{"compound": "tetragonal CoCuGa5", "space_group": "#123", "method": "ML-r²SCAN", "C66 [GPa]": 36}
{"compound": "ZrZn2Al3", "space_group": "Cmmm", "method": "ML-r²SCAN", "C66 [GPa]": 76}
{"compound": "tetragonal AlAu9Ga2", "space_group": "#123", "method": "ML-r²SCAN", "C66 [GPa]": 19}
{"compound": "orthorhombic SbTa2Ti", "space_group": "#40", "method": "ML-r²SCAN", "C66 [GPa]": 39}